Surrogate-model predictions

Within ML-estimated HSE06, a C atom at an interstitial site beside substitutional As on the Hf sublattice in polar orthorhombic HfO2 is found to have a fixed-charge binding energy for As_Hf(+1) + C_i(0) → As_Hf–C_i(+1) of 2.09 eV. Cu occupying one Al site next to an extra Cu atom between lattice sites in α-Al2O3 was studied in ML-estimated HSE06, where its complex binding energy, Cu_Al(0) + Cu_i(+2) → Cu_Al–Cu_i(+2) equals 1.26 eV.